At the ML-DFT-r2SCAN level, Pr3Y4Zn2As2Pd23 (#129) shows an absorptive part of the interband relative permittivity at 3 eV of 14.6.
At the ML-DFT-r2SCAN level, Mg2Ir3Al9 (#63) shows an absorptive part of the interband relative permittivity at 3 eV of 16.7.
According to ML-r2SCAN+rVV10, Th5SbTe4 (#87) has an absorptive part of the interband relative permittivity at 3 eV of 4.41.
According to ML-DFT-r2SCAN, Ba8LaErTiCuMo (#155) has an absorptive part of the interband relative permittivity at 3 eV of 6.18.
At the ML-DFT-r2SCAN level, Pd12Au6In (#148) shows an absorptive part of the interband relative permittivity at 3 eV of 10.1.
At the ML-DFT-r2SCAN level, Ca4Mg4Si6PdPt11 (P2) shows an absorptive part of the interband relative permittivity at 3 eV of 9.6.
According to ML-r2SCAN+rVV10, La6Se2P3S (#12) has an absorptive part of the interband relative permittivity at 3 eV of 5.03.
At the ML-DFT-r2SCAN level, HfNb3P4 (#25) shows an absorptive part of the interband relative permittivity at 3 eV of 14.9.